Estimated by a model fitted to DFT

crystal; symmetry; case; method; remark; result
monoclinic HfO2; -; complex of sodium substituting for hafnium and a potassium atom at an interstitial site; ML-predicted HSE06; shallow levels aren't counted; ε(+1/0) above the valence band maximum 0.55 eV
fluorite CeO2; -; complex of arsenic at an oxygen site and beryllium in place of one cerium atom; surrogate HSE06; shallow levels aren't counted; +3/+1 thermodynamic level (from VBM) 1.95 eV
orthorhombic Si2N2O; -; Cd on the Si sublattice and one Se atom in place of a host O atom on neighbouring sites; estimated HSE06; shallow levels aren't counted; energy of the +2/+1 transition above the valence band top 0.72 eV
alpha-quartz SiO2; P3221; complex of Ga in place of one O atom and Sn on the Si site; ML-predicted HSE06; shallow levels aren't counted; -1/-2 level, VBM-referenced 7.66 eV
molybdenite (MoS2); P63/mmc; Se on S's site next to Si on Mo's site; ML-estimated HSE06; shallow levels aren't counted; transition level above valence band (-1/-2) 0.81 eV
4H-SiC; -; Mg at a site normally held by C in the first coordination shell of one Sr atom in place of a host C atom; estimated HSE06; shallow levels aren't counted; -2/-3 charge-state transition energy above the VBM 2.98 eV
hexagonal GeO2; -; nearest-neighbor pair of interstitial sodium and a chromium atom at an interstitial site; ML-predicted HSE06; shallow levels aren't counted; transition level above valence band (+1/0) 4.67 eV
wurtzite GaN; -; Cd on Ga's site next to interstitial Mn; ML-predicted HSE06; shallow levels aren't counted; (0/-1) level measured from the valence band maximum 2.9 eV
rhombohedral LaAlO3; -; F interstitial and La on the O sublattice side by side; ML-predicted HSE06; shallow levels aren't counted; transition level above valence band (+2/0) 3.38 eV
diamond cubic Si; Fd-3m; Au on the Si sublattice as a nearest neighbour of Re substituting for Si; ML-predicted HSE06; shallow levels aren't counted; transition level above valence band (+1/0) 0.61 eV
wurtzite BeO; -; C on Be's site next to Ti on Be's site; surrogate HSE06; shallow levels aren't counted; +3/+2 charge-state transition energy above the VBM 3.72 eV
HfZrO4; Pc; Ti substituting for Zr beside Sc at a Hf site, an ordered alloy; surrogate HSE06; shallow levels aren't counted; location of ε(-2/-3) above the valence band edge 5.32 eV